Compound, Space group, System, Method, Median mean free path of heat-carrying phonons [nm]
TlSbS3, R-3, at 300 K, ML-r2SCAN+rVV10, 10
TlNbO₃, P-3m1, T = 300 K, ML-r2SCAN+rVV10, 2.7
NaBaAgSiO4, P212121, at 300 K, ML-r²SCAN, 11
SnSe, P2₁2₁2₁, T = 300 K, ML-r2SCAN+rVV10, 18
NaDyO₂, Pnma, T = 300 K, ML-r²SCAN, 27
ScAlInGaO₆, P1, T = 300 K, ML-r²SCAN, 83
Rb₄CaU₃O₁₂, Im-3m, T = 300 K, ML-r²SCAN, 10
BiB₂O₄(OH), P3₁, T = 300 K, ML-r²SCAN, 3.3
CdZnMnF₆, P312, T = 300 K, ML-r2SCAN+U, 18
CdLaBiMgO6, Pc, at 300 K, ML-r2SCAN+U, 63
Li3TiV2O6, P-1, at 300 K, ML-r2SCAN+U, 18
Sr2TiS8O28, P21/c, at 300 K, ML-r²SCAN, 5
NiUGeS4, Imma, at 300 K, ML-r²SCAN, 36
Sc4CdSi2O11, C2/c, at 300 K, ML-r²SCAN, 15
Cs5N2I12, Imm2, at 300 K, ML-r2SCAN+rVV10, 7
Ho₆ZnHg₂S₁₂, Fd-3m, T = 300 K, ML-r2SCAN+rVV10, 35
NaCaP3O9, P-1, at 300 K, ML-r²SCAN, 8
HfOS, P213, at 300 K, ML-r²SCAN, 54
Ni₂V₂O₇, P2₁/c, T = 300 K, ML-r2SCAN+U, 63
SrCa2N2, Ibca, at 300 K, ML-r²SCAN, 16
Cu₂InAlSe₂Te₂, C2, T = 300 K, ML-r²SCAN, 164
Sr₂Cu₂US₅, C2/m, T = 300 K, ML-r²SCAN, 25
ScBeGaCu₂NiO₇, Pc, T = 300 K, ML-r2SCAN+U, 60
AcCrO₄Cl, C2/m, T = 300 K, ML-r²SCAN, 14